Estimates for ideal, clean interfaces

Task: estimate the estimated r2SCAN+rVV10 result for tin(101) covered by ErMg(110).
Answer: interface separation energy 2.14 J m-2

Q: What does estimated r2SCAN+rVV10 give for Im-3m Mo(110) on Pmn21 Ag3PS4(010) (remark: this method failed a lab check: work of separation)?
A: The interface separation energy is 2.37 J m-2.

Q: What does estimated r2SCAN+rVV10 give for AgYTe2(101) covered by boron arsenate (100)?
A: The interface separation energy is 0.88 J m-2.

Q: What does estimated r2SCAN+rVV10 give for lead(111) covered by tantalum diantimonide (001)?
A: The interface separation energy is 1.66 J m-2.

Q: What does estimated r2SCAN+rVV10 give for the iridium(111)–anti-CdI2-structured diniobium carbide (01−12) interface (remark: this method has passed no lab check, and failed one on pairs that react)?
A: The work of interfacial separation per unit area is 4.5 J m-2.

Task: estimate the estimated r2SCAN+rVV10 result for Pnnm InS(101) on P63mc PbI2(0001).
Answer: interface separation energy 0.23 J m-2

Task: estimate the estimated r2SCAN+rVV10 result for lead iodide (0001) covered by SrPd5(0001) (remark: this method failed a lab check: work of separation).
Answer: interface separation energy 0.79 J m-2

Task: estimate the estimated r2SCAN+rVV10 result for Fm-3m NiSi2(110) on Pbcn W2C(010).
Answer: interface separation energy 3.64 J m-2

Q: What does estimated r2SCAN+rVV10 give for the cadmium(0001)–silicon nitride (0001) (α-silicon nitride type) interface (remark: this method failed its lab check)?
A: The work of interfacial separation per unit area is 0.68 J m-2.

Q: What does estimated r2SCAN+rVV10 give for C2/m Pt3Si(10-1) on Fm-3m Ir(110)?
A: The interface separation energy is 4.5 J m-2.

Q: What does estimated r2SCAN+rVV10 give for niobium(110) covered by ytterbium disilicide (11-21)?
A: The interface separation energy is 3.44 J m-2.

Q: What does estimated r2SCAN+rVV10 give for pentatitanium trisilicide (10-11) covered by lead(111)?
A: The interface separation energy is 2.04 J m-2.

Q: What does estimated r2SCAN+rVV10 give for NdPdBi(110) covered by technetium(0001) (remark: this method failed a lab check: work of separation)?
A: The interface separation energy is 2.76 J m-2.

Q: What does estimated r2SCAN+rVV10 give for Pm-3m ZrRu(111) on Fm-3m HfC(100)?
A: The interface separation energy is 3.19 J m-2.

Q: What does estimated r2SCAN+rVV10 give for Pm-3m Ba3SnO(111) on Fm-3m Cs2TeBr6(111) (remark: this method failed a lab check: work of separation)?
A: The interface separation energy is 1.54 J m-2.

Q: What does estimated r2SCAN+rVV10 give for R-3m PtCoO2(0001) on Pm-3m HfRu(110)?
A: The interface separation energy is 6.25 J m-2.